Rough figures, taken from calculations and perturbed at random.

Modelling Y on the Hf site next to an interstitial H atom in zircon-type hafnium silicate with approximate PBE0, one finds that the transition level above valence band (+1/0) is about 0.4 eV.
In the approximate HSE06 + SOC description of the Si₁₋ₓGeₓ (x = 0.75)/Ge₁₋ₓSnₓ (x = 0.09375) heterojunction, (001) orientation, at the in-plane lattice constant of Si₀.₂₅Ge₀.₇₅, the electron barrier from the first layer into the second is -0.1 eV.
For a system consisting of the interface of In0.5Ga0.5P on GaAs(001), the approximate r2SCAN valence band offset (In0.5Ga0.5P less GaAs) is -0.1 eV.
Method: approximate HSE06; property: binding energy (positive if they attract) (between neutral defects); structure: Ba on the Hf site next to Ba on the Hf site in monoclinic hafnium oxide (P2₁/c) (remark: the host may rearrange around Ba_Hf(0)); value: 1.93 eV.
For a system consisting of an interstitial C atom next to an interstitial H atom in diamond cubic silicon (Fd3̄m), the approximate HSE06 transition level above valence band (0/-1) is about 1.5 eV.
Checked the approximate r2SCAN segregation energy (from the interior of Si) for Sb replacing Ge or Si at the interface between Si₀.₇₅Ge₀.₂₅ and the Si(001) substrate (1.69×10¹⁴ per cm²) (remark: the alloy is an ordered stand-in) and got 0.03 eV.
Within the approximate r²SCAN+rVV10 approximation, the work of separation for hexagonal MoSe₂ (0001) on a hexagonal CuScO₂ (101̄0) substrate takes the value about 0.13 J/m².
For Mn migration by the vacancy mechanism in TiN (Fm-3m, rock-salt, on Ti's site, paired with a vacancy of Ti), approximate r2SCAN gives the migration barrier (in all three dimensions) as about 3.51 eV.
For Se_As at the Al₀.₂₅Ga₀.₇₅As/GaAs(001) interface (1.56×10¹⁴ per cm²), approximate HSE06 gives the segregation energy (from the interior of Al0.25Ga0.75As) as about 0.09 eV.
